Estimates for ideal, clean interfaces

Task: estimate the ML-predicted r2SCAN+rVV10 result for a ScPd₃(111)/TiRe(111) stack.
Answer: work of separation 3.8 J/m²

Q: What does ML-predicted r2SCAN+rVV10 give for a ZrRh₃(100)/hexagonal cobalt(0001) stack?
A: The work of separation is 4.3 J/m².

Task: estimate the ML-predicted r2SCAN+rVV10 result for a magnesium orthosilicate (100)/thallium(III) fluoride (010) stack.
Answer: work of separation 1.3 J/m²

Task: estimate the ML-predicted r2SCAN+rVV10 result for Im-3m Li(111) on Pnma Pd3B(010).
Answer: work of separation 2.9 J/m²

Task: estimate the ML-predicted r2SCAN+rVV10 result for Pnma TiSi(001) on I41/a BaMoO4(101) (remark: this method failed a lab check: work of separation).
Answer: work of separation 1 J/m²

Q: What does ML-predicted r2SCAN+rVV10 give for a rubidium iodide (110)/thallium(III) fluoride (101) stack?
A: The work of separation is 0.8 J/m².

Q: What does ML-predicted r2SCAN+rVV10 give for Zn(0001) on WB(112) (α-MoB structure) (remark: this method has passed no lab check, and failed one on pairs that react)?
A: The work of separation is 2.2 J/m².

Task: estimate the ML-predicted r2SCAN+rVV10 result for a Sb₂Te(0001)/calcium uranate (01-12) stack (remark: this method failed a lab check: work of separation).
Answer: work of separation 0.4 J/m²

Q: What does ML-predicted r2SCAN+rVV10 give for a diiron boride (101)/yttrium fluorosulfide (0001) stack (remark: this method failed a lab check: work of separation)?
A: The work of separation is 0.7 J/m².

Q: What does ML-predicted r2SCAN+rVV10 give for a V₃Sb(100)/ZrRu(100) stack?
A: The work of separation is 4.5 J/m².

Task: estimate the ML-predicted r2SCAN+rVV10 result for Pm-3m TlCl(100) on I4/mmm Ba2ZrO4(001).
Answer: work of separation 0.4 J/m²

Task: estimate the ML-predicted r2SCAN+rVV10 result for Fm-3m Cu(110) on Fm-3m Tl2PtCl6(110) (remark: this method failed a lab check: work of separation).
Answer: work of separation 1.4 J/m²

Q: What does ML-predicted r2SCAN+rVV10 give for P42/m PdS(001) on R-3m RbPrSe2(10-14)?
A: The work of separation is 1 J/m².

Task: estimate the ML-predicted r2SCAN+rVV10 result for a zirconium(10-10)/trigonal silica(10-10) stack (remark: this method failed a lab check: work of separation).
Answer: work of separation 3.5 J/m²

Q: What does ML-predicted r2SCAN+rVV10 give for I-42d ZnGeAs2(100) on P4/nmm SmSF(001)?
A: The work of separation is 0.8 J/m².

Q: What does ML-predicted r2SCAN+rVV10 give for a TiIr₃(111)/dimolybdenum carbide (010) stack?
A: The work of separation is 5.2 J/m².

Q: What does ML-predicted r2SCAN+rVV10 give for RuAl(110) on ZnGa2O4(001) (spinel structure) (remark: this method failed a lab check: a work of adhesion's change between two substrates)?
A: The work of separation is 1.4 J/m².

Q: What does ML-predicted r2SCAN+rVV10 give for a potassium iodide (100)/Cu₂CdSiTe₄(110) stack?
A: The work of separation is 0.3 J/m².

Q: What does ML-predicted r2SCAN+rVV10 give for Fm-3m Fe3Al(100) on I4/mmm Pt2Si(101)?
A: The work of separation is 3.5 J/m².

Q: What does ML-predicted r2SCAN+rVV10 give for an YGe₃(010)/yttrium antimonide (100) stack?
A: The work of separation is 1.4 J/m².

Q: What does ML-predicted r2SCAN+rVV10 give for a Pt₃Si(11-1)/strontium zinc oxide (100) stack (remark: this method failed a lab check: work of separation)?
A: The work of separation is 1.4 J/m².

Task: estimate the ML-predicted r2SCAN+rVV10 result for a Hf₃Si₂(100)/cubic hafnium oxide (110) stack (remark: this method failed a lab check: work of separation).
Answer: work of separation 2.1 J/m²

Q: What does ML-predicted r2SCAN+rVV10 give for tungsten trioxide (010) (monoclinic tungsten trioxide type) covered by aluminum(001) (remark: this method failed a lab check: a work of adhesion's change between two substrates)?
A: The work of separation is 1.6 J/m².

Task: estimate the ML-predicted r2SCAN+rVV10 result for a MgAg(111)/titanium aluminide (001) stack.
Answer: work of separation 2.9 J/m²

Q: What does ML-predicted r2SCAN+rVV10 give for a tin monoxide (001)/actinium oxybromide (001) stack?
A: The work of separation is 0.2 J/m².

Task: estimate the ML-predicted r2SCAN+rVV10 result for yttrium fluoride (111) (β-YF3 type) covered by scandium(0001) (remark: this method failed a lab check: a work of adhesion's change between two substrates).
Answer: work of separation 1.2 J/m²

Q: What does ML-predicted r2SCAN+rVV10 give for a SrSn(010)/tungsten diselenide (0001) stack (remark: this method failed a lab check: work of separation)?
A: The work of separation is 0.7 J/m².

Q: What does ML-predicted r2SCAN+rVV10 give for a CuAu(110)/iron carbide (010) stack?
A: The work of separation is 3.4 J/m².

Task: estimate the ML-predicted r2SCAN+rVV10 result for a ditungsten carbide (101)/holmium(0001) stack.
Answer: work of separation 4.1 J/m²

Task: estimate the ML-predicted r2SCAN+rVV10 result for a zirconium digermanide (010)/cesium lead chloride (110) stack (remark: this method failed a lab check: work of separation).
Answer: work of separation 0.7 J/m²

Task: estimate the ML-predicted r2SCAN+rVV10 result for a copper dialuminide (101)/Sb₂Te(0001) stack.
Answer: work of separation 0.8 J/m²

Task: estimate the ML-predicted r2SCAN+rVV10 result for Y(0001) on PtSi(011) (MnP structure) (remark: this method has passed no lab check, and failed one on pairs that react).
Answer: work of separation 3.5 J/m²